Throughout this document, values are a machine-learned model's estimates of what the named functional would produce, not calculations or measurements. Some random noise has been added.

Q: What is the ML-estimated r2SCAN relaxed separation work for Ta(110) on rock salt-type NaCl(001) with F at 11.0 atoms per nm² trapped beneath the film (remark: not checked against measurements)? A: 0.26 J/m².
For the relaxed separation energy per unit area of the interface between Ag(111) and ZrN(001) (rock salt structure) containing an amount of F equivalent to 1/2 ML (remark: not checked against measurements), ML-estimated r2SCAN yields about 0.2 J/m².
The ML-estimated HSE06 data give the incremental interstitial binding energy for the Pt_i defect bound to a cluster of two B substituted next to a vacancy in Si (Fd-3m) (remark: all defects neutral) as 4.7 eV.
ML-estimated HSE06 puts the defect binding energy (pair and separate parts all uncharged, positive means bound) for a pair of adjacent defects in HfSiO4 (I41/amd) comprising Be on the Si sublattice and a single Hf vacancy at -0.5 eV.
ML-estimated r2SCAN+rVV10 puts the work of adhesion (energy per area to part the interface into relaxed surfaces, leaving the impurity where the energy is lower) for the Ni(111)/corundum-type Ga2O3(0001) junction incorporating 6.2 S atoms per square nanometre (remark: this method failed a lab check: a work of adhesion's change between two substrates) at about 0.7 J/m2.
The ML-estimated HSE06 pair binding energy for germanium with the C interstitial sitting right next to the Ca-on-Ge substitution (remark: all defects neutral) is 2.23 eV.
ML-estimated HSE06 puts the neutral binding energy (referenced to the two isolated neutral defects, positive if pairing is favoured) for the first-neighbour pair formed by an extra W atom between lattice sites and Ga substituting for Si in silicon at 1.0 eV.
Note that the ML-estimated r2SCAN interface segregation energy for the Ga_Si substitutional defect at the buried interface of ErAs-covered Si(001) (remark: an idealized interface) is about -0.82 eV.
The interfacial work of separation (both surfaces relaxed, impurity retained by the one that binds it more strongly) that ML-estimated r2SCAN+rVV10 assigns to the Ta(110)-on-corundum-type Al2O3(11-20) interface carrying N at 1/3 monolayer coverage (remark: this method failed a lab check: a work of adhesion's change between two substrates) is 2.5 J/m².
Q: What is the ML-estimated r2SCAN work of separation (relaxed, with the impurity staying on whichever surface gives the lower energy) for the Cu(001)/HfO2(110) (polar orthorhombic hafnia structure) junction incorporating 10.9 O atoms per square nanometre (remark: not checked against measurements)? A: about 1.2 J/m2.
For reference, the ML-estimated r2SCAN work of separation for Sc(0001) bonded to VB(111) (CrB structure) with B at a dose of 6.9e14 cm^-2 in between (remark: not checked against measurements) is 3.94 J/m².
Our ML-estimated r2SCAN+rVV10 estimate of the work of separation (relaxed, with the impurity staying on whichever surface gives the lower energy) for HfO2(-111) (baddeleyite structure) covered first with 10.3 atoms/nm² of Mg and then with Cu(111) (remark: this method failed a lab check: a work of adhesion's change between two substrates) is 1.5 J/m2.
Density functional theory with ML-estimated HSE06 puts the stepwise interstitial binding energy for the W interstitial attached to a vacant site bordered by one S in substitutional positions in Si (remark: all defects neutral) at about 2.4 eV.
For the segregation energy (final minus initial energy as the dopant leaves the semiconductor interior for the best interface site) of Ge occupying one Si site at the plane of contact between TiB and Si(110) (remark: an idealized interface), ML-estimated r2SCAN yields 0.1 eV.
The ML-estimated HSE06 data give the binding energy (drop in energy from two distant neutral defects to one neutral pair) for Si (Fd-3m) with the Pt_i defect sitting right next to a single N interstitial as 2.2 eV.
